Machine-learning estimates, not calculations

Compound	Symmetry	System	Functional	Result
corundum (alumina)	-	interstitial hydrogen atom neighboring a tantalum dopant on an aluminum site	ML-estimated HSE06 hybrid DFT	binding energy (positive if they attract) (Ta_Al(-2) + H_i(-1) → Ta_Al–H_i(-3)) 0.53 eV
cassiterite (tin dioxide)	-	gallium dopant on a tin site neighboring a carbon dopant on an oxygen site	ML-estimated HSE06 hybrid DFT	binding energy (positive if they attract) (Fermi level at the valence band's top) 2.75 eV
monoclinic hafnium oxide	P2_1/c	zirconium dopant on a hafnium site neighboring an arsenic dopant on an oxygen site	surrogate HSE06 hybrid DFT	binding energy (positive if they attract) (As_O(+3) + Zr_Hf(0) → As_O–Zr_Hf(+3)) 0.15 eV
wurtzite aluminum nitride	-	indium dopant on an aluminum site neighboring a carbon dopant on an aluminum site	surrogate HSE06 hybrid DFT	binding energy (positive if they attract) (C_Al(+1) + In_Al(0) → C_Al–In_Al(+1)) 0.21 eV
wurtzite gallium nitride	P6_3mc	chlorine dopant on a nitrogen site neighboring a carbon dopant on a gallium site	ML-HSE06 hybrid DFT	binding energy (positive if they attract) (C_Ga(+1) + Cl_N(+2) → C_Ga–Cl_N(+3)) 0.35 eV
molybdenite (molybdenum disulfide)	P6_3/mmc	interstitial cobalt atom neighboring a silicon dopant on a molybdenum site	ML-HSE06 hybrid DFT	binding energy (positive if they attract) (Fermi level at the valence band's top) 0.46 eV
carbon	Fd-3m	interstitial fluorine atom neighboring interstitial carbon	ML-estimated HSE06 hybrid DFT	binding energy (positive if they attract) (C_i(0) + F_i(-1) → C_i–F_i(-1)) 1.61 eV
alpha-quartz silica	P3_221	tellurium dopant on an oxygen site neighboring a tin dopant on a silicon site	surrogate HSE06 hybrid DFT	binding energy (positive if they attract) (between neutral defects) 0.67 eV
baddeleyite (zirconia)	-	titanium dopant on a zirconium site neighboring a copper dopant on a zirconium site	estimated HSE06 hybrid DFT	binding energy (positive if they attract) (between neutral defects) 0.33 eV
zinc-blende boron nitride	-	missing boron atom neighboring a zinc dopant on a boron site	ML-estimated HSE06 hybrid DFT	binding energy (positive if they attract) (between neutral defects) 1.66 eV
β-gallium oxide	-	sodium dopant on a gallium site neighboring an iron dopant on a gallium site	ML-estimated HSE06 hybrid DFT	binding energy (positive if they attract) (Fe_Ga(0) + Na_Ga(-1) → Fe_Ga–Na_Ga(-1)) 0.48 eV
hexagonal lanthanum oxide	P-3m1	phosphorus dopant on an oxygen site neighboring a phosphorus dopant on an oxygen site	surrogate HSE06 hybrid DFT	binding energy (positive if they attract) (P_O(+3) + P_O(+5) → P_O–P_O(+8)) -0.2 eV